Estimates, from a fitted model

For each compound: ML-estimated work function [electron volts]; ML-estimated melting point [kelvin]; ML-estimated formation energy [eV/atom]
CrNbS4 (chromium niobium sulfide) (#12) = 5.4 1400 -1.0
Y0.7Tb0.3 = 3.0 1600 -0.07
BaB1.2Ge4.8 = 3.6 1100 -0.25
LuGa intermetallic = 3.4 1600 -0.67
I6SeTl2 = 5.3 560 -0.26
YbNi3 = 3.7 1500 -0.33
RbRu2As2 (rubidium ruthenium arsenide) = 1.5 1400 -0.46
Zn2Ge (zinc germanide) = 4.4 790 -0.04